Machine-learning estimates, not calculations

Task: estimate the estimated HSE06 result for Be on Ga's site next to interstitial Co in wurtzite GaN in P63mc.
Answer: association energy (energy released on pairing) for Fermi level at the valence band maximum 1.97 eV

Task: estimate the ML-predicted HSE06 result for the (Zn_Si + Ba_Si) complex in 4H-silicon carbide.
Answer: association energy (energy released on pairing) for Ba_Si¹⁻ + Zn_Si²⁻ ⇌ (Ba_Si–Zn_Si)³⁻ -0.26 eV

Task: estimate the ML-HSE06 result for the (P_O + Cd_Si) complex in alpha-quartz silicon dioxide.
Answer: association energy (energy released on pairing) for neutral pair from neutral constituents 5.5 eV

Q: What does surrogate HSE06 give for Si on Ge's site next to Zn on Ge's site in diamond-cubic Ge in Fd-3m?
A: The association energy (energy released on pairing) for Fermi level at the conduction band minimum is -0.05 eV.

Q: What does ML-estimated HSE06 give for the (Mn_Si + C_Si) complex in c-silicon?
A: The association energy (energy released on pairing) for C_Si⁰ + Mn_Si¹⁻ ⇌ (C_Si–Mn_Si)¹⁻ is 0.66 eV.

Q: What does ML-estimated HSE06 give for the (Va_Hf + Se_O) complex in baddeleyite-type hafnium dioxide?
A: The association energy (energy released on pairing) for Se_O⁰ + Va_Hf²⁻ ⇌ (Se_O–Va_Hf)²⁻ is 4.68 eV.

Task: estimate the ML-estimated HSE06 result for C on O's site next to a vacancy of La in hexagonal La2O3 in P-3m1.
Answer: association energy (energy released on pairing) for C_O²⁺ + Va_La³⁻ ⇌ (C_O–Va_La)¹⁻ 2.27 eV

Q: What does surrogate HSE06 give for the (Fᵢ + C_Zr) complex in monoclinic zirconium oxide?
A: The association energy (energy released on pairing) for Fermi level at the conduction band minimum is -0.1 eV.

Task: estimate the ML-HSE06 result for Zn on Cu's site next to interstitial K in Cu2O in Pn-3m.
Answer: association energy (energy released on pairing) for Fermi level in the middle of the gap -0.37 eV

Task: estimate the ML-estimated HSE06 result for the (Nᵢ + In_Al) complex in α-aluminium oxide in R3̄c.
Answer: association energy (energy released on pairing) for In_Al²⁻ + Nᵢ¹⁻ ⇌ (In_Al–Nᵢ)³⁻ -0.26 eV

Q: What does ML-HSE06 give for the (Fe_In + Be_In) complex in zinc-blende indium(III) phosphide?
A: The association energy (energy released on pairing) for Fermi level at the valence band maximum is 0.28 eV.

Q: What does ML-estimated HSE06 give for the (Feᵢ + In_Ga) complex in ZB gallium(III) arsenide?
A: The association energy (energy released on pairing) for neutral pair from neutral constituents is 0.03 eV.

Task: estimate the ML-predicted HSE06 result for the (Se_O + Ga_Mg) complex in B1 magnesia.
Answer: association energy (energy released on pairing) for Ga_Mg¹⁺ + Se_O¹⁺ ⇌ (Ga_Mg–Se_O)²⁺ -0.17 eV

Q: What does estimated HSE06 give for the (Zn_Mo + W_Mo) complex in 2H-molybdenum(IV) sulfide in P6₃/mmc?
A: The association energy (energy released on pairing) for W_Mo⁰ + Zn_Mo³⁻ ⇌ (W_Mo–Zn_Mo)³⁻ is -0.08 eV.

Task: estimate the ML-HSE06 result for the (Sr_Zn + Na_Zn) complex in wurtzite zinc(II) oxide in P6₃mc.
Answer: association energy (energy released on pairing) for Fermi level at the conduction band minimum -0.04 eV